Surrogate-model predictions

estimated HSE06 predicts that a complex of Re on the Hf sublattice and the Al-on-Hf substitution at nearest-neighbour separation in monoclinic HfO2 (P21/c) (remark: shallow levels aren't counted) has a -1/-2 thermodynamic level (from VBM) of 5.01 eV. ML-estimated HSE06 predicts that an oxygen atom occupying a silicon site beside a boron atom occupying a carbon site in 4H-SiC (P63mc) (remark: shallow levels aren't counted) has a 0/-1 charge-state transition energy above the VBM of 1.99 eV. surrogate HSE06 predicts that the Si_i defect with Sc on the Si sublattice as its nearest neighbour in α-quartz SiO2 (remark: shallow levels aren't counted) has a transition level for +1/-1 relative to the VBM of 5.55 eV.